ML-r2SCAN gives the (001) face of LiCuVO4 [Imma] a surface energy of 0.7 J/m². ML-r2SCAN predicts that amorphous SiO2/HfO2 with an oxide layer of 50% Ca and 50% Zr, at 3.6×10¹⁴ cations/cm² (remark: a learned potential made the glass; this method failed a lab check; the HfO2 is largely crystalline) has a threshold shift of -0.49 V.